crystal, symmetry, method, CB spin splitting [meV]
FrTlCaCl6, P312, ML-r2SCAN with spin–orbit coupling, 0.0
AgCd3PO6, Cc, ML-r2SCAN with spin–orbit coupling, 0.0
Sr2YUS6, P21/c, ML-r2SCAN with spin–orbit coupling, 0.0
Ag2ZnGeTeS3, Cm, ML-r2SCAN with spin–orbit coupling, 7.0